The following values are all machine-learning estimates of the named functional's results, rather than calculations or measurements. Some random noise has been added.

The ML-predicted hybrid DFT (HSE06) result for the pair binding strength (energy by which the neutral pair lies below its separate neutral constituents) of an added Fe atom on top of the layer as a nearest neighbour of Ti at a site normally held by Mo in 1L-MoSe₂ is 2.15 eV.
Question: For the NiAl (110)-on-FeB-structured TiB (101) interface carrying an amount of N equivalent to 1/4 ML (remark: not checked against measurements), what is the relaxed work of separation in ML-predicted DFT (r2SCAN)? Answer: 1.95 J/m^2.
Applied to a single Sb atom replacing Ge at the ZrGe/Ge (100) interface (remark: an idealized interface), ML-predicted DFT (r2SCAN) gives the minimum segregation energy (interface minus semiconductor interior, at the most favourable site) as -1.10 eV.
[ML-predicted hybrid DFT (HSE06)] The pairing energy for neutral defects (energy released on pairing) for the Au_Ga–Hfᵢ center in gallium mononitride is 5.5 eV.
ML-predicted DFT (r2SCAN) | a layer of Ru (0001) on a substrate of In₂O₃ (0001) (corundum type) with N impurities at 6.4e14 cm⁻² sandwiched between them (remark: not checked against measurements) | work of separation (relaxed separated slabs minus the joined interface, per unit area, with the impurity on its preferred side) | about 0.57 J/m^2
The ML-predicted hybrid DFT (HSE06) functional places the pair binding energy (energy of the isolated neutral defects minus that of the neutral pair) for an added Zn atom on top of the layer as a nearest neighbour of Ru on the Mo sublattice in 1L-MoSe₂ at 1.39 eV.
Evaluating the segregation energy per atom (most stable interface position minus a position inside the semiconductor) for the Ag interstitial at the interface that Si (111) forms with Sr (remark: an idealized interface) with ML-predicted DFT (r2SCAN) gives -2.98 eV.
Using ML-predicted DFT (r2SCAN), we find that the best-site segregation energy (interface minus semiconductor interior) for the Pd interstitial at the interface of Si (100) with an overlayer of amorphous Hf₀.₅Zr₀.₅O₁.₄₅N₀.₃₆ (remark: an idealized interface; a learned potential made the glass) is -0.6 eV.
Estimated binding energy of the complex for neutral pair from neutral constituents (positive means attraction) for a Ca_{Ge}-Hf_{i} pair in diamond-cubic germanium (Fd-3m) (ML-predicted hybrid DFT (HSE06)): 2.1 eV.
Our ML-predicted hybrid DFT (HSE06) estimate of the total association energy (energy released when the vacancy and all dopants come together, all species neutral) for a vacancy whose nearest neighbours include two Al and one P in diamond-cubic Ge (Fd-3m) is 2.5 eV.
Evaluating the interface segregation energy (referenced to the dopant inside the semiconductor, negative if the best interface site attracts it) for the Ta_i defect at the Ge (111) face beneath a layer of Ni₂Si (Co2Si type) (remark: an idealized interface) with ML-predicted DFT (r2SCAN) gives -2.6 eV.
The value we adopt for the ML-predicted DFT (r2SCAN) dopant segregation energy (best interface site relative to the semiconductor interior, negative if the interface is preferred) of an extra Zr atom between lattice sites at the Si (110) face beneath a layer of Ta₂B (relaxed from COD 1511330) (remark: an idealized interface) is -2.1 eV.
Our ML-predicted hybrid DFT (HSE06) estimate of the binding energy (positive if they attract) (between neutral defects) for substitutional Ba neighboring substitutional B in diamond-cubic germanium (Fd-3m, No. 227) is 0.3 eV.
The table lists the ML-predicted DFT (r2SCAN) interface segregation energy (referenced to the dopant inside the semiconductor, negative if the best interface site attracts it) for an interface between ScGa₃ and Ge (110) containing N on the Ge sublattice (remark: an idealized interface) as -2.1 eV.
Using ML-predicted hybrid DFT (HSE06), we find that the pair binding energy (positive = bound) for neutral pair from neutral constituents for the (Cd_Ge + Al_Ge) complex in germanium (Ge) is 0.21 eV.
